ML-r2SCAN+U and HSE06 gives monoclinic Ba4YIn2BiO12 [Pc] a total (electronic + ionic) dielectric constant of 23.

ML-r2SCAN+rVV10 predicts that 81Bi₂O₃–19La₂O₃ glass (mol%) (remark: a learned potential made the glass) has an elastic modulus of 42 GPa.